Estimated by a model fitted to DFT

{"compound": "NbGa3(001) [I4/mmm] deposited on TiO2(112) [I41/amd]", "method": "ML-estimated r²SCAN+rVV10", "remark": "this method failed a lab check: work of separation", "work of separation [J/m²]": 1.43}
{"compound": "P63/mmc Ti3SiC2(0001) on P63mc CdS(10-10)", "method": "ML-estimated r²SCAN+rVV10", "remark": "this method failed a lab check: work of separation", "work of separation [J/m²]": 2.56}
{"compound": "NdSb(100) [Fm-3m] deposited on V3Si(110) [Pm-3n]", "method": "ML-estimated r²SCAN+rVV10", "work of separation [J/m²]": 2.56}
{"compound": "CuAlTe2(110) [I-42d] deposited on CdSnP2(110) [I-42d]", "method": "ML-estimated r²SCAN+rVV10", "work of separation [J/m²]": 1.32}
{"compound": "Zr5Te4(100) [I4/m] deposited on Bi2GeTe4(0001) [R-3m]", "method": "ML-estimated r²SCAN+rVV10", "remark": "this method failed a lab check: work of separation", "work of separation [J/m²]": 0.36}
{"compound": "HgCdO2(11-1) [C2/m] deposited on TiS2(0001) [P-3m1]", "method": "ML-estimated r²SCAN+rVV10", "work of separation [J/m²]": 0.48}
{"compound": "NiAl(110) [Pm-3m] deposited on CoS2(100) [Pa-3]", "method": "ML-estimated r²SCAN+rVV10", "work of separation [J/m²]": 1.63}
{"compound": "Ac(111) [Fm-3m] deposited on ScSi(001) [Cmcm]", "method": "ML-estimated r²SCAN+rVV10", "work of separation [J/m²]": 1.87}